Estimated by a model fitted to DFT

Compound & Theory & Remark & Ideal work of separation (W$_{sep}$) [J/m^2] \\
\hline
I4/mmm SrGa4(101) on P-6m2 NbN(10-10) & ML-predicted r²SCAN+rVV10 & - & 1.32 \\
RbSmSe$_2$(10$\bar{1}$4) on cubic ZnS(110) & ML-predicted r²SCAN+rVV10 & - & 0.37 \\
P21/c Pt5Se4(001) on F-43m BeTe(110) & ML-predicted r²SCAN+rVV10 & this method failed a lab check: work of separation & 0.47 \\
RbTbS$_2$(10$\bar{1}$1) on RbTmS$_2$(10$\bar{1}$1) & ML-predicted r²SCAN+rVV10 & - & 1.02 \\